{"formula": "tetragonal PdPt5As", "sg": "P4/mmm", "xc": "ML-r²SCAN", "cohesive energy with spin-orbit coupling [eV/atom]": 4.8}
{"formula": "trigonal Rh2ZnMn2", "sg": "P-3m1", "xc": "ML-r²SCAN", "cohesive energy with spin-orbit coupling [eV/atom]": 4.1}
{"formula": "monoclinic ScRe4Bi4PtO22", "sg": "P2_1/c", "xc": "ML-r²SCAN", "cohesive energy with spin-orbit coupling [eV/atom]": 5.0}
{"formula": "tetragonal HfFeN2", "sg": "P4/mmm", "xc": "ML-r²SCAN", "cohesive energy with spin-orbit coupling [eV/atom]": 6.1}
{"formula": "orthorhombic Y2RhIn8", "sg": "Pmn2_1", "xc": "ML-r²SCAN", "cohesive energy with spin-orbit coupling [eV/atom]": 3.4}
{"formula": "cubic Ti3Te", "sg": "Pm-3n", "xc": "ML-r²SCAN", "cohesive energy with spin-orbit coupling [eV/atom]": 4.4}
{"formula": "trigonal HfNb3In8", "sg": "P3m1", "xc": "ML-r²SCAN", "cohesive energy with spin-orbit coupling [eV/atom]": 3.6}
{"formula": "orthorhombic Mg3SbN", "sg": "Imm2", "xc": "ML-r2SCAN+rVV10", "cohesive energy with spin-orbit coupling [eV/atom]": 3.3}